Learned estimates of DFT results.

Compound, Symmetry, System, Functional, Remark, Result
"SiGe (Ge fraction 0.4375)/AlPSb (Sb fraction 0.6875), (110) orientation, at the in-plane lattice constant of GaAs", -, -, ML-HSE06 + spin-orbit coupling, this method failed a lab check, hole barrier from the first layer into the second -0.14 eV
Sn2GaV9, P-3c1, -, ML-DFT (r2SCAN), -, formation energy -0.14 eV per atom
LiH2F3, Pnma, -, ML-DFT (r2SCAN), -, hole mass 9.0 m_e
In2Rh6C, P4/mmm, -, ML-DFT (r2SCAN), -, shear modulus 85 GPa
"VNi2/Si(100) interface, with interfacial Ir", -, -, ML-DFT (r2SCAN), -, interface energy -0.21 J/m²
Mg3P2(110) deposited on MgGeAs2(110), -, -, ML-r2SCAN+rVV10 with HSE06 band edges, -, valence offset (film less substrate) -0.93 eV
CaCd2Rb3F9, P-3m1, -, ML-DFT (r2SCAN), -, electron effective mass 0.53 electron masses
amorphous As76Al24 oxide, -, -, ML-hybrid DFT (HSE06), a learned potential made the glass, predicted gap with tail states 4.61 eV
Fm-3m Cu(100) on Pnma GeSe(001), -, -, ML-r2SCAN+rVV10, this method failed a lab check, work of separation 1.33 J/m²
"glassy Si-Te-Ge (26 at.% Te and 13 at.% Ge, balance Si)", -, -, ML-r2SCAN+rVV10, a learned potential made the glass, formation energy 0.14 eV/atom
Zn2CdSiPd12, I4/mmm, -, ML-DFT (r2SCAN), -, shear modulus 40.8 GPa
GaPt3Sr, P4mm, -, ML-DFT (PBEsol), -, bulk modulus 136 GPa
MoCrNbScDy2O10, Imma, -, ML-DFT (r2SCAN), without LO-TO splitting, highest zone-center phonon 775 cm⁻¹
In0.4375Al0.375Ga0.1875As/Cd0.8125Mg0.1875Se on InP(001), -, -, ML-HSE06 + spin-orbit coupling, this method failed a lab check, hole barrier from the first layer into the second 0.75 eV
NH4SbBr6, C2/c, -, ML-r2SCAN+rVV10, -, electron effective mass 0.98 electron masses
In9Ag2Yb, I4_1/amd, "neutral indium vacancy defect, μ_In at the In-rich limit", ML-DFT (r2SCAN), -, formation energy 0.03 eV